ML estimates for materials that may not exist (not simulated directly).

Calculations on Cu3SnSe2S2 (Fmm2, No. 42) with ML-DFT (r2SCAN) yield an interband ε2 (1.25 eV) of 2.4.
Calculations on La2RhYAu (P21/m) with ML-DFT (r2SCAN) yield an interband ε2 (1.25 eV) of 27.
Calculations on Sr2RhPdPb4 (Amm2, No. 38) with ML-DFT (r2SCAN) yield an interband ε2 (1.25 eV) of 22.
Calculations on Zr4Bi2P (I4/mmm) with ML-r²SCAN+rVV10 yield an interband ε2 (1.25 eV) of 24.
Calculations on Sr5CaCd2Pd2 (P6/mmm) with ML-DFT (r2SCAN) yield an interband ε2 (1.25 eV) of 20.
Calculations on La2AlGe3 (P4mm, No. 99) with ML-DFT (r2SCAN) yield an interband ε2 (1.25 eV) of 28.
Calculations on LaZn2Ga3 (C2/m, No. 12) with ML-DFT (r2SCAN) yield an interband ε2 (1.25 eV) of 42.
Calculations on PdLu5Au6 (P2/m, No. 10) with ML-DFT (r2SCAN) yield an interband ε2 (1.25 eV) of 16.
Calculations on ORhB (P-62m, No. 189) with ML-DFT (r2SCAN) yield an interband ε2 (1.25 eV) of 12.
Calculations on Au2MnSn (P4/mmm, No. 123) with ML-DFT (r2SCAN) yield an interband ε2 (1.25 eV) of 41.
Calculations on LaPt3As (P4/nmm, No. 129) with ML-DFT (r2SCAN) yield an interband ε2 (1.25 eV) of 31.
Calculations on Sr3Ca3Al2Zn2Pd2 (Pmmm, No. 47) with ML-DFT (r2SCAN) yield an interband ε2 (1.25 eV) of 21.
Calculations on MnHfTe4 (P2/m, No. 10) with ML-r²SCAN+rVV10 yield an interband ε2 (1.25 eV) of 14.
With ML-DFT (r2SCAN), we obtain for CaAg4O6 (Cmcm, No. 63) an interband ε2 (1.25 eV) of 8.
Calculations on Gd2Ir2Ge2B (C2/m, No. 12) with ML-DFT (r2SCAN) yield an interband ε2 (1.25 eV) of 20.
Calculations on ThNi2B2C (I4/mmm, No. 139) with ML-DFT (r2SCAN) yield an interband ε2 (1.25 eV) of 14.
With ML-DFT (r2SCAN), we obtain for Cr2SbSe (P-6m2, No. 187) an interband ε2 (1.25 eV) of 14.
With ML-DFT (r2SCAN), we obtain for Ti4Co2Pt3 (C2/m) an interband ε2 (1.25 eV) of 31.
Calculations on Sc4NO (P-31m, No. 162) with ML-DFT (r2SCAN) yield an interband ε2 (1.25 eV) of 17.
With ML-DFT (r2SCAN), we obtain for Ti4MoN5 (I4/m, No. 87) an interband ε2 (1.25 eV) of 25.
Calculations on PtCu (P4/mmm) with ML-DFT (r2SCAN) yield an interband ε2 (1.25 eV) of 25.
Calculations on Sr2Ni3ZnS4 (P-4m2, No. 115) with ML-DFT (r2SCAN) yield an interband ε2 (1.25 eV) of 10.
Calculations on La2IrCu (Cmcm) with ML-DFT (r2SCAN) yield an interband ε2 (1.25 eV) of 22.
Calculations on Pd6AuSn2 (C2/m, No. 12) with ML-DFT (r2SCAN) yield an interband ε2 (1.25 eV) of 19.